Estimated by a model fitted to DFT

Calculations on the nearest-neighbour pair of one Cd atom in place of a host Si atom and an interstitial O atom in 4H-SiC with surrogate HSE06 yield a binding energy (Fermi level at the valence band's top) of 0.93 eV.
Calculations on a nearest-neighbor pair of a Zr atom occupying an In site and Se on the P site in zinc-blende InP with ML-HSE06 yield a reaction energy gain for Se_P(+1) + Zr_In(+1) + 2 e⁻ → Se_P–Zr_In(0) of -0.38 eV.
Calculations on an O vacancy next to an extra, interstitial Co atom in alpha-Al2O3 [R-3c] with ML-HSE06 yield a binding energy (positive if they attract) (v_O(+1) + Co_i(+1) → v_O–Co_i(+2)) of 1 eV.
Calculations on a nitrogen interstitial beside lithium in place of one hafnium atom in monoclinic HfO2 [P21/c] with surrogate HSE06 yield a charge-conserving binding energy for Li_Hf(0) + N_i(+2) → Li_Hf–N_i(+2) of 2.96 eV.
Calculations on the nearest-neighbour configuration of the C_i defect and Y substituting for Ge in rutile GeO2 with estimated HSE06 yield a pair binding energy (Y_Ge(-1) + C_i(0) → Y_Ge–C_i(-1)) of 0.57 eV.
Calculations on an extra, interstitial oxygen atom beside beryllium at an indium site in bixbyite In2O3 [Ia-3] with surrogate HSE06 yield a pair binding energy at total charge +2 of 1.41 eV.
Calculations on Zr substituting for Ga paired with a C atom at an interstitial site in wurtzite GaN [P63mc] with ML-estimated HSE06 yield a Fermi-level-dependent binding energy at the valence band's top of -0.77 eV.
Calculations on a complex of the Li interstitial and substitutional W on the Zn site at nearest-neighbour separation in InGaZnO4 [P2/m] (an ordered alloy) with surrogate HSE06 yield a defect-pair binding energy for W_Zn(+2) + Li_i(+1) → W_Zn–Li_i(+3) of -0.64 eV.